compound & space group & case & theory & remark & result \\
\hline
TlSrCl3 & Cmcm, no. 63 & (010) surface plane & ML-r2SCAN meta-GGA & - & surface energy 0.15 J/m2 \\
K3TeO(SH)S3 & Pmn21, no. 31 & - & ML-r2SCAN+rVV10 & - & hole mass 3.6 m_e \\
CaPtO3 & Pnma & O migration by the vacancy mechanism, charge: -2, path: the easiest & ML-HSE06 on a learned potential's paths & - & migration barrier 1.47 eV \\
K3NaMo6O17 & Im-3m, no. 229 & - & ML-r2SCAN meta-GGA & - & predicted band gap 0.00 eV \\
iodine in silver at 600 K & - & - & ML-r2SCAN meta-GGA & - & free energy of segregation to grain boundaries -0.63 eV \\
Zn4Si3 & Pnma & Zn and Si on each other's sites, charge: 0 & ML-r2SCAN meta-GGA & - & energy to exchange two nearby atoms 0.43 eV \\
amorphous Ga42Sn31In27 oxide & - & - & ML-r2SCAN meta-GGA & a learned potential made the glass & static dielectric constant 14.0 \\
RbCrV2O7 & P2/c, no. 13 & (001) surface plane, from the bulk band edges & ML-HSE06 hybrid DFT & - & ionization energy 6.06 eV \\
LaGa0.5Sc0.5O3/AgNbO3 heterojunction, (001) orientation, at the in-plane lattice constant of SrTiO3 & - & - & an ML model of a dielectric-dependent hybrid + spin-orbit coupling & this method failed a lab check & hole barrier from the first layer into the second -0.98 eV \\
Ca3Ti2O5F4 & I4/mmm, no. 139 & (100) surface plane & ML-r2SCAN meta-GGA & - & surface energy 0.86 J/m2 \\
BiMg2VO6 & P-1, no. 2 & - & ML-r2SCAN meta-GGA & - & electronic permittivity by r2SCAN 3.91 \\
film of a-Nb0.6B0.4O2.1 on InGaAs2 & - & - & ML-r2SCAN with hybrid band edges & a learned potential made the glass; this method failed a lab check & electron barrier 1.62 eV \\
Si-H glass (30 at.% H, balance Si, 2.068 g/cc) & - & - & ML-r2SCAN+rVV10 & a learned potential made the glass & Young's modulus 77 GPa \\
Rh(001) bonded to CeO2(110) (fluorite type) & - & - & ML-r2SCAN+rVV10 with HSE06 band edges & - & electron barrier 0.97 eV \\
RbKTeO4 & Ama2, no. 40 & (010) surface plane & ML-r2SCAN meta-GGA & - & ionization energy 5.67 eV \\
La3V2N6 & Pmma & - & ML-r2SCAN, quasi-harmonic to first order & - & mean linear thermal expansion at 300 K by r2SCAN 8.8 10⁻⁶/K \\